These calculated values have been blurred a little, so none is exact.

Evaluating the metastable transition level ε(0/−1) measured from the VBM for C on Al's site next to Zr on Al's site in alpha-Al2O3 (R-3c) (remark: C_Al–Zr_Al(0) has rearranged away from the named sites) with approximate HSE06 hybrid DFT gives 5.9 eV.
Based on approximate r2SCAN meta-GGA, the upper-bound migration barrier for 3D percolation for migration of the Cr interstitial in rutile TiO2 (P42/mnm, No. 136, charge state +3, unpaired electrons: 3) (remark: By the program's test, r2SCAN's top is a crossing of two electronic states, and not a smooth saddle) is estimated at about 1.4 eV.
The predicted Ev(Si0.5Ge0.5) - Ev(Si) for the Si0.5Ge0.5/Si(001) heterointerface (remark: the alloy is an ordered stand-in), using approximate HSE06 hybrid DFT, is about 0.49 eV.
Result for Zn in place of Al or Ga at the interface of AlN on GaN(0001) (2.85×10¹⁴ per cm²), approximate HSE06 hybrid DFT level, segregation energy E_seg from the AlN interior: -0.17 eV.
Estimated change in the band offsets of Al0.25Ga0.75N relative to GaN for Sb_N at the Al0.25Ga0.75N/GaN(0001) interface (2.85 × 10¹⁴ atoms per square centimeter) (approximate r2SCAN meta-GGA): about -0.12 eV.
Applied to vacancy-assisted diffusion of substitutional vanadium on Al sites in fcc Al (Fm-3m, No. 225), approximate r2SCAN meta-GGA gives the Q (diffusion) as about 2.06 eV.
The predicted binding energy (n-type limit, EF = Ec, energy cost of separating the pair) for Al on Zn's site next to N on Te's site in ZnTe (F-43m), using approximate HSE06 hybrid DFT, is about 1.2 eV.
Evaluating the binding energy (neutral pair from neutral constituents, energy cost of separating the pair) for the Te–vacancy pair in diamond cubic Si (Fd-3m, No. 227) with approximate HSE06 hybrid DFT gives 3.3 eV.
Turning to InP/In0.4375Al0.5625As on InP(001), the approximate HSE06+SOC Ev(InP) - Ev(In0.4375Al0.5625As) amounts to -0.25 eV.
Within approximate r2SCAN meta-GGA, the E(Si site, 1st atomic layer of Si) − E(main interface site) for magnesium occupying Ge or Si lattice sites at the interface of Si0.75Ge0.25 on (110)-oriented silicon (1.19 × 10¹⁴ atoms per square centimeter) (remark: another sort of site lies lower; the alloy is an ordered stand-in) comes to about 0.08 eV.
